Surrogate-model predictions:

the interface between Cu(111) and anti-rutile-structured Ti$_{2}$N(101) was studied in ML-r2SCAN+rVV10 (remark: this method failed a lab check), where its reversible work per unit area to separate the interface into two free surfaces equals 2.82 J m-2. the interface between Pd(001) and CrB-structured YSi(010) was studied in ML-r2SCAN+rVV10 (remark: this method failed a lab check), where its reversible work per unit area to separate the interface into two free surfaces equals 3.90 J m-2. Within ML-r2SCAN+rVV10, the interface between Cu(001) and lithium niobate-structured LiNbO$_{3}$(11$\bar{2}$0) (remark: this method failed a lab check) is found to have a reversible work per unit area to separate the interface into two free surfaces of 0.99 J m-2. the interface between AgMg(110) and fluorite-structured CaF$_{2}$(111) was studied in ML-r2SCAN+rVV10 (remark: this method failed a lab check), where its reversible work per unit area to separate the interface into two free surfaces equals 0.46 J m-2.